Rough figures, taken from calculations and perturbed at random

rhombohedral LaAlO3 [R-3c], Mg at an Al site / approximate HSE06 / distance of the 0/-1 level below the conduction band: 5.18 eV
hafnon (HfSiO4), La_Hf-Ti_Hf pair / approximate HSE06 / CBM-referenced depth of ε(-2/-3): 0.42 eV